In place of calculations or measurements, all entries below give a machine-learned model's estimate of what the named method would yield. Some random noise has been added.

For reference, the ML-estimated hybrid DFT (HSE06) binding energy of the complex (neutral defects, energy cost of separating the pair) for a Te–vacancy defect pair (TeO–VN) in sinoite (Si2N2O) is about 1.8 eV.
Using ML-estimated hybrid DFT (HSE06), we find that the association energy (neutral defects, positive if bound) for the $\mathrm{Sb_{Zn}}$–$\mathrm{Ti_{i}}$ complex in B4 ZnO is 1.8 eV.
Note on Ca on Ge's site next to H on O's site in alpha-quartz GeO2 (P3121): binding energy for neutral pair from neutral constituents (energy released on pairing) with ML-estimated hybrid DFT (HSE06) is about 3.02 eV.
Within the ML-estimated hybrid DFT (HSE06) approximation, the pair binding energy for neutral defects (positive if bound) for the (La_Ce–C_O) defect complex in fluorite CeO₂ takes the value -0.40 eV.
For the Cl-Mn pair (Cl_i–Mn_i) in cubic BAs (F-43m), the association energy (> 0 is attractive) for neutral pair from neutral constituents at the ML-estimated hybrid DFT (HSE06) level of theory is 1.35 eV.
With ML-estimated hybrid DFT (HSE06), the pairing energy for neutral pair from neutral constituents (positive if bound) for a substitutional P impurity at the O site neighboring a vacant O site in hafnium zirconate (HfZrO4) (Pc, monoclinic, long-range-ordered alloy) is 2.8 eV.
The binding energy (positive if they attract) (between neutral defects) for a vacancy of Zr next to interstitial B in monoclinic ZrO2 (P21/c), according to ML-estimated hybrid DFT (HSE06), is 9.49 eV.
The short answer is that the ML-estimated hybrid DFT (HSE06) binding energy of the complex (energy cost of separating the pair) for neutral defects for the Te–Ag complex (Te_O–Ag_Si) in alpha-quartz SiO2 is 3.8 eV.
We report the ML-estimated hybrid DFT (HSE06) binding energy E_b (neutral pair from neutral constituents, positive if bound) for a substitutional vanadium impurity at the Ge site adjacent to a substitutional Co impurity at the Ge site in rutile GeO2 as about 3.7 eV.
We consider a pair made of a H dopant on a P site and a Cl dopant on a P site (H(P)–Cl(P)) in GaP, for which the ML-estimated hybrid DFT (HSE06) binding energy of the complex for neutral pair from neutral constituents (energy released on pairing) is about 2.36 eV.
The binding energy Eb for neutral pair from neutral constituents (positive if bound) for strontium on the silicon site adjacent to hydrogen on the carbon site in zinc-blende SiC, according to ML-estimated hybrid DFT (HSE06), is 3.6 eV.
The value we adopt for the ML-estimated hybrid DFT (HSE06) pairing energy (neutral defects, positive = bound) of a Mo_B-Mo_B pair in hexagonal BN is 2.33 eV.
Question: For Ga on Cd's site next to interstitial F in zinc-blende CdTe (F-43m), what is the binding energy (energy released on pairing) for neutral defects in ML-estimated hybrid DFT (HSE06)? Answer: about 1.8 eV.
Using ML-estimated hybrid DFT (HSE06), we find that the pair binding energy (positive if bound) for neutral defects for a complex of a palladium-on-magnesium substitution and a zinc interstitial in B1 magnesium oxide is 5.2 eV.
The ML-estimated hybrid DFT (HSE06) value of the E_bind (positive means attraction) for neutral defects for a vacancy of N next to Ru on Ga's site in wurtzite GaN (P63mc) is about 1.3 eV.
Modelling a Sb-for-O substitution complexed with the W interstitial in rhombohedral perovskite LaAlO₃ with ML-estimated hybrid DFT (HSE06), one finds that the Eb (neutral defects, > 0 is attractive) is 4.83 eV.
In ML-estimated hybrid DFT (HSE06), the binding energy (positive if they attract) (between neutral defects) associated with Bi on Cd's site next to Cl on Te's site in zinc-blende CdTe (F-43m) is 0.9 eV.
